Approximate values from a learned model for real and hypothetical materials (not simulated directly):

tetragonal Cu2 Mg1 Ni1 (P4/mmm) was studied in ML-r2SCAN, where its Poisson's ratio equals 0.294.
Within ML-r2SCAN+rVV10, triclinic C$_6$H$_{16}$Br$_6$N$_4$Te$_4$Sb (P$\bar{1}$) is found to have a Poisson's ratio of 0.306.
Within ML-r2SCAN+rVV10, tetragonal Ga4 Sb1 Se3 (I4/mmm) is found to have a Poisson's ratio of 0.288.
Within ML-r2SCAN, Zr5Ni6Sn5 (I-4m2) is found to have a Poisson's ratio of 0.258.